Estimates for ideal, clean interfaces

surrogate r²SCAN+rVV10 predicts that cubic FeSi(100) on TiO2(110) (P42/mnm) has a work of separation per unit area of 1.4 J m⁻².
surrogate r²SCAN+rVV10 gives cubic LaB6(111) on rhombohedral B13C2(0001) a work of separation per unit area of 3.6 J m⁻².
surrogate r²SCAN+rVV10 gives rhombohedral Ni3S2(01-12) on orthorhombic Au2O3(110) (remark: this method failed a lab check: work of separation) a work of separation per unit area of 3.5 J m⁻².
surrogate r²SCAN+rVV10 gives trigonal GeO2(10-11) on orthorhombic InSbS3(001) a work of separation per unit area of 0.8 J m⁻².
surrogate r²SCAN+rVV10 predicts that hexagonal HfB2(11-20) on CaF2-type NiSi2(111) has a work of separation per unit area of 2.9 J m⁻².
surrogate r²SCAN+rVV10 gives anti-K2NiF4-type Ca4Bi2O(001) on orthorhombic Ag2GeS3(100) a work of separation per unit area of 1 J m⁻².
surrogate r²SCAN+rVV10 gives tetragonal YSi2(001) on B2 PrCd(111) a work of separation per unit area of 2.2 J m⁻².
surrogate r²SCAN+rVV10 predicts that rhombohedral AlF3(0001) on orthorhombic SrCaGe(001) has a work of separation per unit area of 1.6 J m⁻².
surrogate r²SCAN+rVV10 predicts that Rh(111) on Ti-ended Ti2AlN(0001) (211 MAX structure) (remark: this method has passed no lab check, and failed one on pairs that react) has an interface separation energy of 6.3 J m⁻².
surrogate r²SCAN+rVV10 predicts that rhombohedral Sb2Te2Se(0001) on rhombohedral CsICl2(01-12) has a work of separation per unit area of 0.2 J m⁻².
surrogate r²SCAN+rVV10 gives ferroelectric orthorhombic HfO2(100) on wurtzite CuI(11-20) a work of separation per unit area of 0.4 J m⁻².
surrogate r²SCAN+rVV10 gives hexagonal ScB2(10-11) on hexagonal BeO(11-20) (remark: this method failed a lab check: work of separation) a work of separation per unit area of 0.7 J m⁻².
surrogate r²SCAN+rVV10 gives cubic ZrMo2(110) on cubic La2Hf2O7(110) (remark: this method failed a lab check: work of separation) a work of separation per unit area of 1.4 J m⁻².
surrogate r²SCAN+rVV10 predicts that Pm-3m ZrRh3(110) on Fd-3m ZnAl2O4(100) (remark: this method failed a lab check: work of separation) has a work of separation per unit area of 3.3 J m⁻².
surrogate r²SCAN+rVV10 gives hexagonal WC(11-20) on cubic BeS(100) (remark: this method failed a lab check: work of separation) a work of separation per unit area of 2.3 J m⁻².
surrogate r²SCAN+rVV10 predicts that Pnma NdGaO3(100) on I-42m Cu2ZnGeSe4(001) has a work of separation per unit area of 0.8 J m⁻².
surrogate r²SCAN+rVV10 predicts that Fm-3m YSb(100) on Fm-3m Rb2Te(111) (remark: this method failed a lab check: work of separation) has a work of separation per unit area of 0.2 J m⁻².
surrogate r²SCAN+rVV10 gives C2/m Nb6C5(021) on P63/mcm Hf5Al3N(0001) a work of separation per unit area of 3.9 J m⁻².
surrogate r²SCAN+rVV10 predicts that hexagonal Hf2S(10-10) on hexagonal Ti(10-10) has a work of separation per unit area of 3.4 J m⁻².
surrogate r²SCAN+rVV10 gives rhombohedral Sb2Te3(0001) on hexagonal Sr3GaN3(0001) a work of separation per unit area of 0.6 J m⁻².
surrogate r²SCAN+rVV10 gives hexagonal close-packed Os(0001) on trigonal Sb2Te(0001) a work of separation per unit area of 2.2 J m⁻².
surrogate r²SCAN+rVV10 predicts that monoclinic MoO2(10-1) on trigonal HfSe2(0001) (remark: this method failed a lab check: work of separation) has a work of separation per unit area of 0.2 J m⁻².
surrogate r²SCAN+rVV10 predicts that 6H SiC(10-10) on R-3m NiCl2(0001) has a work of separation per unit area of 0.3 J m⁻².
surrogate r²SCAN+rVV10 predicts that monoclinic Pt6Si5(001) on tetragonal NbAs(101) has a work of separation per unit area of 3.1 J m⁻².
surrogate r²SCAN+rVV10 predicts that NaCl-type GdSb(100) on cubic SrS(100) (remark: this method failed a lab check: work of separation) has a work of separation per unit area of 1.3 J m⁻².
surrogate r²SCAN+rVV10 predicts that D019 Ti3Al(20-21) on TiSi2(001) (Cmcm) has a work of separation per unit area of 3.6 J m⁻².
surrogate r²SCAN+rVV10 gives tetragonal Mn2Au(001) on hcp Er(10-11) a work of separation per unit area of 2.9 J m⁻².
surrogate r²SCAN+rVV10 predicts that Tl(0001) on CaF2(111) (fluorite structure) (remark: this method failed a lab check: a work of adhesion's change between two substrates) has an interface separation energy of 0.3 J m⁻².
surrogate r²SCAN+rVV10 gives orthorhombic RuAs2(001) on hexagonal CaTa4O11(11-20) a work of separation per unit area of 1.2 J m⁻².
surrogate r²SCAN+rVV10 predicts that tetragonal Pd4S(110) on tetragonal TiGa3(001) has a work of separation per unit area of 3.5 J m⁻².
surrogate r²SCAN+rVV10 predicts that P6/mmm YCu5(11-21) on Pm-3m LuMg(111) has a work of separation per unit area of 2.8 J m⁻².
surrogate r²SCAN+rVV10 gives V(110) on Sc-ended ScB2(0001) (aluminium diboride structure) (remark: this method has passed no lab check, and failed one on pairs that react) an interface separation energy of 3.6 J m⁻².